Within ML-r2SCAN+rVV10 on a learned potential's paths, interstitial calcium diffusion in SrCaTeSe (space group P-1, #2) (ion charge: 1, path: the easiest) is found to have a migration barrier of 0.85 eV.

Within ML-r2SCAN+rVV10, B16.9La13.4Zr8.1O61.6 glass (remark: a learned potential made the glass) is found to have a density of 4.80 g/cm³.